Estimates, from a fitted model

Columns: ML-estimated T_m [K]; ML-estimated shear modulus G [GPa]
Nd$_{26}$Al$_{9}$Ru$_{8}$ intermetallic (space group No. 127) 1056 22.4
Ho$_{4}$Cl$_{6}$O$_{27}$ 715 21.0
SeIr3 1742 75
Cd$_{2}$Pb intermetallic 467 11.4
MoO$_{5}$Sn$_{2}$ 1118 24.5
GeNb7 2097 71
potassium lead oxide K$_{8}$PbO$_{6}$ 1081 18.8
manganese aluminum indium telluride MnAlInTe$_{4}$ 1106 15.6